Estimates, from a fitted model

For each compound: ML-estimated band gap [eV]; ML-estimated high-frequency dielectric constant; ML-estimated highest phonon frequency [cm-1]; ML-estimated volume per atom [Å³ per atom]; ML-estimated polycrystalline shear modulus [GPa]
Tl4SrBr6 (R-3c): 3.28 4.56 122 33 8.0
Ca4YAgSe6: 2.43 6.0 232 25 27.4
Rb0.01Cs0.99ScMo2O8: 3.89 3.23 971 18.8 16.7
BaNaB5O8.1S0.9: 4.50 2.72 1548 13.2 24.2
Mn3BCNCl2: 2.54 5.1 1308 15.0 30.4
AlSb0.13As0.87: 1.86 8.4 385 23 40.6
Li0.68Cu1.32ZnS4Sn (I-4): 1.72 6.3 418 20 26.7
Rb6Ba3Cu7Cl26: 2.37 2.98 323 27 8.7
KNbSe4Tl2: 1.89 6.5 293 31 8.0
Zn0.01In0.99P0.99S0.01: 1.39 9.4 327 25 32.8
SrGd2PtO5: 3.01 5.1 679 13.8 64
Tl0.89In0.8Sn0.11Se2: 1.73 8.0 228 28 13.1
Cr2Cu3O9: 1.43 5.2 944 12.5 28.0
KTa3(SeO6)2: 3.98 3.84 980 14.9 36.9
BaSnAs2: 0.67 10.7 232 31 21.0
Al0.87In0.13P: 2.44 7.5 459 21 44.6